Cs2Ta6Fe8Si12N25 in P4/mmm was studied in ML-r2SCAN+rVV10, where its C11 equals 317 GPa.
Within ML-r2SCAN, La2Pt4Sb3 in #119 is found to have a C11 of 155 GPa.
Within ML-r2SCAN+rVV10, C12Zn26Cl4N2O2Pt in #2 is found to have a C11 of 141 GPa.
C16H12RuN6S4 in #14 was studied in ML-r2SCAN+rVV10, where its C11 equals 27 GPa.